Machine-learning estimates, not calculations

YH2(111)/Cu3PSe4(010) by ML-predicted r²SCAN+rVV10 (remark: this method failed a lab check: work of separation) -> work of separation 2.02 J/m²
HfMo2(110)/RbO(001) by ML-predicted r²SCAN+rVV10 (remark: this method failed a lab check: work of separation) -> work of separation 0.44 J/m²
Pm-3m PaIr3(100) on I-42d CdSnP2(100) by ML-predicted r²SCAN+rVV10 (remark: this method failed a lab check: work of separation) -> work of separation 3.44 J/m²
Pm-3m RuAl(100) on Pnma Fe3C(010) by ML-predicted r²SCAN+rVV10 -> work of separation 5.4 J/m²
P-6m2 ZrTe(10-11) on Pnma K2SO4(100) by ML-predicted r²SCAN+rVV10 (remark: this method failed a lab check: work of separation) -> work of separation 0.81 J/m²
ScB12(110)/Cu(100) by ML-predicted r²SCAN+rVV10 -> work of separation 3.81 J/m²
I-43m Pd16S7(110) on Pm-3m Ni3Ge(110) by ML-predicted r²SCAN+rVV10 -> work of separation 3.68 J/m²
R3m NiS(11-20) on R-3c AlF3(11-20) by ML-predicted r²SCAN+rVV10 (remark: this method failed a lab check: work of separation) -> work of separation 0.29 J/m²